Machine-learning estimates, not calculations

estimated r2SCAN+rVV10 gives Ni$_3$Se$_2$(10-11) (R32) on AuSn$_4$(110) (Ccce) a work of separation of 0.87 J/m². estimated r2SCAN+rVV10 predicts that TiRu(110) (Pm-3m) on Mo(110) (Im-3m) has a work of separation of 6.05 J/m². estimated r2SCAN+rVV10 predicts that ScPt(110) (Pm-3m) on ZnF$_2$(101) (P4$_2$/mnm) (remark: this method failed a lab check: work of separation) has a work of separation of 1.84 J/m². estimated r2SCAN+rVV10 gives Fm-3m NbN(100) on Pm-3m ScRh3(100) a work of separation of 3.63 J/m². estimated r2SCAN+rVV10 predicts that Gd$_2$BiO$_2$(101) (I4/mmm) on Nb(111) (Im-3m) has a work of separation of 2.74 J/m². estimated r2SCAN+rVV10 gives Mg(0001) on LaAlO3(11−20) (rhombohedral perovskite structure) (remark: this method failed a lab check: a work of adhesion's change between two substrates) a work of separation of 0.91 J/m². estimated r2SCAN+rVV10 predicts that InGaSb$_2$(100) (P-4m2) [zincblende (110)] on LiBr(110) (Fm-3m) has a work of separation of 0.22 J/m². estimated r2SCAN+rVV10 predicts that Ag(111) (Fm-3m) on InSb(110) (F-43m) (remark: this method failed a lab check: work of separation) has a work of separation of 1.1 J/m². estimated r2SCAN+rVV10 gives Ta$_2$Ni(110) (I4/mcm) on TaAs(001) (I4$_1$md) a work of separation of 5.24 J/m². estimated r2SCAN+rVV10 gives YbPd(110) (Pm-3m) on LaPt$_2$(110) (Fd-3m) a work of separation of 2.51 J/m². estimated r2SCAN+rVV10 predicts that ZnPtF$_6$(01-12) (R-3) on GeO$_2$(10-10) (P3$_1$21) has a work of separation of 1.94 J/m². estimated r2SCAN+rVV10 predicts that Ce(001) on HfGeO4(001) (scheelite structure) (remark: this method failed a lab check: a work of adhesion's change between two substrates) has a work of separation of 2.89 J/m².